Machine-learning estimates, not calculations

With estimated r²SCAN+rVV10, we obtain for cubic NaCl(110) on rhombohedral KLaTe₂(101̄4) a work of separation per unit area of 0.34 J m-2.

Calculations on F-43m LiZnN(110) on F-43m AlAs(110) with estimated r²SCAN+rVV10 yield a work of separation per unit area of 1.15 J m-2.

With estimated r²SCAN+rVV10, we obtain for Ni(111) on SrF2(111) (fluorite structure) (remark: this method failed a lab check: a work of adhesion's change between two substrates) an interface separation energy of 0.55 J m-2.

Calculations on Imm2 Cu2SnTe3(010) on I4/m Ti5Te4(110) with estimated r²SCAN+rVV10 yield a work of separation per unit area of 0.48 J m-2.

With estimated r²SCAN+rVV10, we obtain for orthorhombic SrZnO₂(100) on cubic GaN(111)B a work of separation per unit area of 1.94 J m-2.

With estimated r²SCAN+rVV10, we obtain for hexagonal TiB₂(101̄1) on hexagonal Hf₂S(0001) a work of separation per unit area of 4.22 J m-2.

Calculations on orthorhombic FeAl₃Si₂(001) on tetragonal TiSb₂(110) with estimated r²SCAN+rVV10 yield a work of separation per unit area of 2.21 J m-2.

With estimated r²SCAN+rVV10, we obtain for cubic V₃Sb(100) on hexagonal ScB₂(101̄1) a work of separation per unit area of 3.36 J m-2.

With estimated r²SCAN+rVV10, we obtain for fcc Ac(100) on fluorite CaF₂(110) (remark: this method failed a lab check: work of separation) a work of separation per unit area of 0.67 J m-2.

With estimated r²SCAN+rVV10, we obtain for cubic TiN(100) on tetragonal Mo₂B(101) a work of separation per unit area of 2.58 J m-2.

Calculations on hexagonal Zr(101̄1) on rhombohedral Ni₃C(112̄3) with estimated r²SCAN+rVV10 yield a work of separation per unit area of 5.03 J m-2.

With estimated r²SCAN+rVV10, we obtain for tetragonal YSi₂(001) on L12 VRh₃(100) a work of separation per unit area of 5.7 J m-2.